formula  space group  case  theory  formation energy [eV]
Nd2AuInS5  No. 62  neutral S vacancy (VS), S-rich  ML-r²SCAN  1.66
Sc3Ti5C8  No. 166  neutral C vacancy (VC), C-rich  ML-r²SCAN  -0.25
zinc selenate  No. 62  neutral Zn vacancy (VZn), Zn-rich  ML-r²SCAN  6.99
FrS2AtO8  C2/m  neutral S vacancy, S-rich  ML-r²SCAN  7.28
Mg2GaRh5Co2  No. 127  neutral Co vacancy (VCo), Co-rich  ML-r²SCAN  1.44
ScNiN2  P4/nmm  neutral Ni vacancy, Ni-rich  ML-r²SCAN  0.86
Mg4P6N12Te  No. 160  neutral N vacancy (VN), N-rich  ML-r²SCAN  3.38
Na2BeSiS4  Pca21  neutral S vacancy, S-rich  ML-r²SCAN  2.94
PrNb3Te4Mo3Se4  No. 35  neutral Mo vacancy (VMo), Mo-rich  ML-r2SCAN+rVV10  2.10
Hf7Sc2NbOs8Pt2  No. 122  neutral Pt vacancy (VPt), Pt-rich  ML-r²SCAN  2.89
SrAgSF  No. 129  neutral Ag vacancy (VAg), Ag-rich  ML-r²SCAN  0.84
Sr2InTaO6  No. 12  neutral Sr vacancy (VSr), Sr-rich  ML-r²SCAN  9.69
BaCaSn2O6  No. 123  neutral O vacancy (VO), O-rich  ML-r²SCAN  4.34
NbIrSi  No. 62  neutral Nb vacancy (VNb), Nb-rich  ML-r²SCAN  3.29
Hg4Ti8N7  P-3m1  neutral N vacancy, N-rich  ML-r²SCAN  3.25
Sc4InGa3  No. 25  neutral Ga vacancy (VGa), Ga-rich  ML-r²SCAN  2.19
Hf3Fe8Ga  No. 156  neutral Ga vacancy (VGa), Ga-rich  ML-r²SCAN  2.68
Ba5Bi3  No. 193  neutral Ba vacancy (VBa), Ba-rich  ML-r2SCAN+rVV10  1.53
Ca4Ag3Zn  Pmm2  neutral Ca vacancy, Ca-rich  ML-r²SCAN  1.75
SrZn2Si2  No. 139  neutral Si vacancy (VSi), Si-rich  ML-r²SCAN  0.77
MgGe64  P-43m  neutral Ge vacancy, Ge-rich  ML-r²SCAN  1.76
Mg3Ni20B6  No. 225  neutral Ni vacancy (VNi), Ni-rich  ML-r²SCAN  1.18
Hf8OV2  No. 12  neutral Hf vacancy (Vac_Hf), Hf-rich  ML-r²SCAN  2.52
Mn3Rh3Pt2  No. 65  neutral Pt vacancy (VPt), Pt-rich  ML-r²SCAN  2.43
BaPdSc2  P63/mmc  neutral Pd vacancy, Pd-rich  ML-r²SCAN  2.47
GaInSb2  No. 122  neutral Sb vacancy (VSb), Sb-rich  ML-r2SCAN+rVV10  2.69
MgV4O8  No. 6  neutral vanadium vacancy (Vac_V), V-rich  ML-r²SCAN  3.92
Ca2CuCd3As4  No. 6  neutral Ca vacancy (VCa), Ca-rich  ML-r²SCAN  4.37
MgCoBO4  No. 62  neutral B vacancy (VB), B-rich  ML-r²SCAN  9.51
Ga2TaO5  Pc  neutral O vacancy, O-rich  ML-r²SCAN  4.32
Ta4Co2N  No. 227  neutral N vacancy (VN), N-rich  ML-r²SCAN  3.86
Sr16B16S35O5  No. 1  neutral S vacancy (VS), S-rich  ML-r²SCAN  2.85